Calculated results with some random noise added

At the approximate HSE level, the S-Mg pair (S_{N}–Mg_{Ga}) in wurtzite GaN (space group P63mc) shows a pairing energy (positive if bound) for neutral pair from neutral constituents of 3.64 eV. At the approximate HSE level, the C-C pair (C_{Al}–C_{Al}) in corundum (Al2O3) shows a pairing energy (positive if bound) for C_{Al}^+ + C_{Al}^+ -> (C_{Al}–C_{Al})^2+ of 1.4 eV. According to approximate HSE, the Nb-C pair (Nb_{Zr}–C_{O}) in monoclinic ZrO2 (remark: the host may rearrange around C_O–Nb_Zr(+5); C_O–Nb_Zr(+5) may not be converged; the host may rearrange around C_O(+4)) has a pairing energy (positive if bound) for C_{O}^4+ + Nb_{Zr}^+ -> (C_{O}–Nb_{Zr})^5+ of -0.65 eV. At the approximate HSE level, the Sn-S pair (Sn_{Hf}–S_{O}) in monoclinic HfO2 (remark: a level of S_O–Sn_Hf may be missing) shows a pairing energy (positive if bound) for S_{O}^0 + Sn_{Hf}^2- -> (S_{O}–Sn_{Hf})^2- of 0.29 eV.